Estimates, from a fitted model

# ML-estimated volume per atom [Å³]; ML-estimated Vickers hardness [GPa]; ML-estimated melting point [K]
As$_2$H$_{14}$PtC$_6$Br$_2$ is 12.2 1.3 410
LuAs₂H₄NO₇ is 11.5 2.5 780
AgFeF$_4$ is 13.3 2.2 880
Sc6SnTe10 is 29 2.2 1500